# Properties predicted by machine learning (not simulated directly)

formula  space group  functional  remark  predicted band gap [eV]
SbH<sub>10</sub>N<sub>11</sub>O<sub>12</sub>  Imm2  ML-hybrid DFT (HSE06)  -  3.83
Ce3ZrO8  Pm-3m  ML-hybrid DFT (HSE06)  -  3.31
BaTc<sub>8</sub>O<sub>16</sub>  P31m  ML-hybrid DFT (HSE06)  -  1.50
Ga<sub>5</sub>As<sub>4</sub>P  C222<sub>1</sub>  ML-hybrid DFT (HSE06)  -  1.68
YHfF<sub>7</sub>  P2<sub>1</sub>  ML-hybrid DFT (HSE06)  -  9.27
YSbP5O16  P21/m  ML-hybrid DFT (HSE06)  -  1.21
CdSn<sub>4</sub>Se<sub>5</sub>  P3m1  ML-hybrid DFT (HSE06)  -  0.59
K3BP2O8  C2/c  an ML model of an optimally tuned hybrid  -  9.58
WFe<sub>15</sub>P<sub>64</sub>  P1  ML-hybrid DFT (HSE06)  -  1.11
Pr<sub>6</sub>Y<sub>2</sub>As<sub>7</sub>P  P1  ML-DD-r2SCANH with spin-orbit coupling  4f levels left out  0.29
RuAs<sub>3</sub>O<sub>9</sub>  C2/c  ML-hybrid DFT (HSE06)  -  2.47
ZrReO<sub>4</sub>  C2/m  ML-hybrid DFT (HSE06)  -  1.64
PdGaSbO6  P42nm  ML-hybrid DFT (HSE06)  -  2.38
CaCuCrAs<sub>3</sub>  P2<sub>1</sub>/m  ML-hybrid DFT (HSE06)  -  0.00
ZrZn<sub>2</sub>Al<sub>5</sub>  I4/mmm  ML-hybrid DFT (HSE06)  -  0.00
Ba6MgZr(BO3)6  R-3  ML-hybrid DFT (HSE06)  -  6.02
Ta(CN<sub>2</sub>)N  Pmn2<sub>1</sub>  ML-hybrid DFT (HSE06)  -  1.82
AlV3O6  Ia-3  ML-hybrid DFT (HSE06)  -  2.37
BaZn5Cd2Sn4Sb11  P-31m  ML-hybrid DFT (HSE06)  -  0.00
PtY<sub>2</sub>Te<sub>4</sub>  C2/m  ML-hybrid DFT (HSE06)  -  0.18
CuGa<sub>14</sub>AlO<sub>24</sub>  P1  ML-HSEsol  -  2.46
CsCuSe<sub>4</sub>  C2/m  ML-hybrid DFT (HSE06)  -  1.39
Lu<sub>3</sub>Ga<sub>3</sub>Ge<sub>17</sub>Se<sub>11</sub>  R3c  ML-DD-RSH-CAM with spin-orbit coupling  -  0.95
Na<sub>3</sub>Sb<sub>3</sub>PbS<sub>7</sub>  P3m1  ML-hybrid DFT (HSE06)  -  1.39